# Estimates from a network trained on simulations for materials that may not exist (not simulated directly)

| formula | functional | remark | Young's modulus [GPa] |
|---|---|---|---|
| a-Se-Ge-As (24 at.% Ge and 22 at.% As, balance Se) | ML-r²SCAN+rVV10 | a learned potential made the glass | 18.7 |
| a-IGTO (Sn:In:Ga = 81:10:9) | ML-r²SCAN+rVV10 | a learned potential made the glass | 128 |
| amorphous lanthanum niobium oxide (Nb/(La+Nb) = 0.38) | ML-r²SCAN+rVV10 | a learned potential made the glass | 78 |
| Ta-Al-B metallic glass (33 at.% Al and 25 at.% B, balance Ta) | ML-r²SCAN | a learned potential made the glass; the modulus is about 15% above a fully relaxed glass's | 198 |
| amorphous indium zinc aluminum tin oxide (Zn/(In+Zn+Al+Sn) = 0.34, Al/(In+Zn+Al+Sn) = 0.14, Sn/(In+Zn+Al+Sn) = 0.08) | ML-r²SCAN+rVV10 | a learned potential made the glass | 108 |
| amorphous tantalum yttrium silicon boron oxide (Y/(Ta+Y+Si+B) = 0.25, Si/(Ta+Y+Si+B) = 0.17, B/(Ta+Y+Si+B) = 0.17) | ML-r²SCAN+rVV10 | a learned potential made the glass | 84 |
| amorphous Sc38Fe24B29Ta9 | ML-r²SCAN | a learned potential made the glass; the modulus is about 15% above a fully relaxed glass's | 108 |
| a-Si0.744N0.256:H (18 at.% H, 2.321 g/cm3) | ML-r²SCAN+rVV10 | a learned potential made the glass | 113 |
| amorphous aluminum magnesium oxide (Mg/(Al+Mg) = 0.29) | ML-r²SCAN+rVV10 | a learned potential made the glass | 142 |
| a-Te-Se-Ge (35 at.% Se and 5 at.% Ge, balance Te) | ML-r²SCAN+rVV10 | a learned potential made the glass | 17.4 |
| amorphous Ti74Sn21Nb5 oxide | ML-r²SCAN+rVV10 | a learned potential made the glass | 121 |
| a-Si-Ge-Te (23 at.% Ge and 20 at.% Te, balance Si) | ML-r²SCAN+rVV10 | a learned potential made the glass | 68 |
| a-Se-Sb-Te (19 at.% Sb and 14 at.% Te, balance Se) | ML-r²SCAN+rVV10 | a learned potential made the glass | 17.3 |
| amorphous Co49Fe22Ti24Ta5 | ML-r²SCAN | a learned potential made the glass; the modulus is about 15% above a fully relaxed glass's | 145 |
| amorphous Ge24Sn17As59 | ML-r²SCAN+rVV10 | a learned potential made the glass | 44.9 |
| a-P-Al-In (15 at.% Al and 3 at.% In, balance P) | ML-r²SCAN+rVV10 | a learned potential made the glass | 57 |